Surrogate-model predictions

{"formula": "magnesia", "case": "Al-on-Mg substitution neighboring the vanadium interstitial", "xc": "ML-HSE06", "remark": "shallow levels aren't counted", "trap level E_t − E_v (0/+1) [eV]": 6.17}
{"formula": "wurtzite GaN", "sg": "P63mc", "case": "interstitial N beside Na in place of one Ga atom", "xc": "ML-HSE06", "remark": "shallow levels aren't counted", "position of the +2/+1 level above the VBM [eV]": 0.4}